Every entry in this file is a machine-learned estimate of what the listed functional would return, not a calculated or measured result. Some random noise has been added.

As for the WGe<sub>2</sub> (MoSi2 type)/Ge(111) heterointerface hosting the Zr interstitial (remark: an idealized interface), the interface segregation energy with ML-estimated r²SCAN comes out at -2.45 eV.
The table lists the ML-estimated r²SCAN interface segregation energy for Bi occupying one Si site at an interface site in the ErAs (rock salt)/Si(100) stack (remark: an idealized interface) as -2.2 eV.
For the segregation energy (energy change on moving the dopant from inside the semiconductor to its most stable interface site) for an extra Hf atom between lattice sites at the junction of Nb<sub>6</sub>C<sub>5</sub> (relaxed from COD 1536531) and Si(111) (remark: an idealized interface), the ML-estimated r²SCAN value is -3.0 eV.
For the Pd/Si(111) heterointerface hosting an extra Zr atom between lattice sites (remark: an idealized interface), we find the ML-estimated r²SCAN segregation energy per atom (most stable interface position minus a position inside the semiconductor) to be -2.0 eV.
With ML-estimated r²SCAN, the dopant segregation energy (positive if the dopant prefers the semiconductor interior to every interface site) for Mg on the Si sublattice at the plane of contact between NiGa and Si(100) (remark: an idealized interface) is about -3.7 eV.
Property: minimum segregation energy (interface minus semiconductor interior, at the most favourable site); system: interstitial Sc at the ScPd<sub>3</sub> (relaxed from COD 1523568)/Si(111) interface (remark: an idealized interface); ML-estimated r²SCAN value: about -2.25 eV.
For a single C atom replacing Si at the boundary between Si(110) and a film of BaGe<sub>6</sub> (relaxed from COD 4341768) (remark: an idealized interface), the interface segregation energy expected from ML-estimated r²SCAN is -0.79 eV.
Applied to substitutional In at the Mo/SiGe(100) interface (remark: an idealized interface), ML-estimated r²SCAN gives the segregation energy (negative when the best interface site is more stable than a site inside the semiconductor) as -0.67 eV.
For the segregation energy for substitutional B on the Ge site at the buried interface of Mo<sub>2</sub>B-covered Ge(111) (remark: an idealized interface), the ML-estimated r²SCAN value is -1.06 eV.
In the case of an interface between PdIn (CsCl type) and Ge(100) containing interstitial Pt (remark: an idealized interface), the interface segregation energy (referenced to the dopant inside the semiconductor, negative if the best interface site attracts it) from ML-estimated r²SCAN is -1.5 eV.
We consider a single Au interstitial at the boundary between Si(110) and a film of HfOs (remark: an idealized interface), for which the ML-estimated r²SCAN dopant segregation energy is -2.3 eV.
ML-estimated r²SCAN puts the segregation energy (energy change on moving the dopant from inside the semiconductor to its most stable interface site) for a substitutional P atom at the interface between Eu (bcc) and Si(100) (remark: an idealized interface) at -1.4 eV.
For a system consisting of substitutional Mg on the Si site at the buried interface of Ir<sub>2</sub>Si (Co2Si type)-covered SiGe(100) (remark: an idealized interface), the ML-estimated r²SCAN bulk-to-interface segregation energy is -2.6 eV.
Here the interface segregation energy for the Ni_i defect where a-Al<sub>2</sub>Mg<sub>2</sub>O<sub>5</sub> meets Si(100) (remark: an idealized interface; a learned potential made the glass) is given by ML-estimated r²SCAN as about -0.42 eV.
Evaluating the dopant segregation energy (positive if the dopant prefers the semiconductor interior to every interface site) for Ga occupying one Ge site at the HfSi/Ge(110) interface (remark: an idealized interface) with ML-estimated r²SCAN gives -0.45 eV.
For substitutional P at the SiGe(100) face beneath a layer of Ti<sub>3</sub>Cu<sub>4</sub> (relaxed from COD 1525233) (remark: an idealized interface), the ML-estimated r²SCAN segregation energy (dopant energy at the best interface site minus that inside the semiconductor) is -1.50 eV.
For the best-site segregation energy (interface minus semiconductor interior) for a single Al atom replacing Si at the TaCr<sub>2</sub>/Si(111) interface (remark: an idealized interface), the ML-estimated r²SCAN value is -1.7 eV.
Property: solute segregation energy (energy with the dopant at its preferred interface site less that with it in the semiconductor); system: the Al_Si substitutional defect located at the Si(110)/TaPt<sub>3</sub> boundary (remark: an idealized interface); ML-estimated r²SCAN value: -1.65 eV.
